Output of a DFT surrogate for real and hypothetical materials.

Calculations on TlSbO3 (P-31c) with ML-DFT (r2SCAN) yield a hole polaron binding of 115 meV.
With ML-DFT (r2SCAN), we obtain for Ca2Yb9Nb3Al2O26 (P-1) an elastic constant (C13) of 114 GPa.
Calculations on Ba4In5SnIr4 (P2_1/c) with ML-DFT (r2SCAN) yield an elastic constant (C44) of 27.8 GPa.
Calculations on Ba7AcTa15TiO48 (P3) with ML-DFT (r2SCAN) yield a Young's modulus of 110 GPa.
With ML-r2SCAN and HSE06, we obtain for Tm3AlO6 (Cmc2_1) a strongest infrared line of 428 cm-1.
With ML-DFT (r2SCAN), we obtain for Au6GaSb2 (P-62m) an interband ε2 (2 eV) of 23.4.
With ML-r2SCAN+rVV10, we obtain for RbErS2 (P63/mmc) an elastic constant (C33) of 92 GPa.
Calculations on Lu2TaInGaO7 (P4_2nm) with ML-DFT (r2SCAN) yield an absorption of a small sphere in water (400 to 700 nm) of 6.77 μm²/μm³.
With ML-DFT (r2SCAN), we obtain for Ga2Mo3O12 (R-3c) an isochoric specific heat at 298 K of 0.505 J/(g K).
Calculations on amorphous silicon aluminum oxynitride (Si0.65Al0.35O0.856N0.646) with ML-r2SCAN with HSE06's shift (remark: a learned potential made the glass; this method failed a lab check) yield a refractive index at 633 nm of 1.780.
With ML-DFT (r2SCAN), we obtain for Nb4CoAu (I422) a largest atomic moment of 1.03 μB.
With ML-r2SCAN+rVV10, we obtain for Sr2SnPoN (I4/mmm) a reflectance (633 nm) of 36.2 %.
With ML-DFT (r2SCAN), we obtain for Zr8S13Cl (R3) a states at Fermi level of 0.330 per eV per atom.
Calculations on aluminum oxyhydroxide (AlO(OH)) (Pmn2_1) with ML-DFT (r2SCAN) yield a universal anisotropy index of 0.264.
Calculations on sodium hydrosulfide (NaHS) (Pca2_1) with ML-DFT (r2SCAN) yield a hole mass (along c) of 2.85 m_e.
Calculations on Tm3Mg8Ag6MoAu6 (P-1) with ML-DFT (r2SCAN) yield a mean interband ε2 from 800 to 2500 nm of 54.2.